Predictions of a model fitted to DFT for real and hypothetical materials (not simulated directly):

When WO3/Al2O3-doped ZnO glass (15.8 mol% WO3 and 5.3 mol% Al2O3) is calculated with ML-r2SCAN+rVV10 (remark: a learned potential made the glass), the density ρ is 5.8 g/cm^3. We ran ML-r²SCAN on B15Hf54Ni31 glass (remark: a learned potential made the glass) and found that its density ρ is 12.4 g/cm^3.